Approximate values from a learned model for real and hypothetical materials:

Formula, Symmetry, Case, Method, Remark, Result
NaK3TeO, Cmcm, -, ML-HSE06, -, estimated E_gap 2.56 eV
Fm-3m K2SiF6 (111)/Fddd Cu2SO4 (001), -, -, ML-r²SCAN+rVV10 with HSE06 band edges, -, valence band lineup (K2SiF6 measured from Cu2SO4) -3.96 eV
a-Pd0.48Si0.4P0.12, -, -, ML-r2SCAN, a learned potential made the glass, density ρ 6.19 g/cm^3
Pnnm OsSb2(010) on R-3m NaTlO2(10-14), -, -, ML-r²SCAN+rVV10, this method failed a lab check, work of separation per unit area 0.84 J/m²
(1 0 0)-oriented Hg3Sr4As surface, I4/mmm, -, an ML model of the study of adsorption in HSE06 (starting from r²SCAN's structures), -, Cl adsorption energy (HSE06) -2.50 eV
MoIr3 on InP(110), -, -, ML-r²SCAN with HSE06 band edges, this method failed a lab check, n-SBH 0.22 eV
sulfur(VI) fluoride (SF6), P42/mnm, V(F) center, ML-r²SCAN+rVV10 with HSE06 band edges, further charges may be stable, ε(0/+1) − E_v 3.13 eV
TiSi2 deposited on O-terminated diamond (110), -, -, ML-r2SCAN, -, specific interface energy γ_i -3.20 J/m²